Formula, Space group, Method, DD-r2SCANH minimum direct gap minus fundamental gap [eV]
monoclinic MgGe4O9, C2, ML-DD-r2SCANH with spin-orbit coupling, 0.02
tetragonal Ba4Tc3O10, I4/mmm, ML-DD-r2SCANH with spin-orbit coupling, 0.07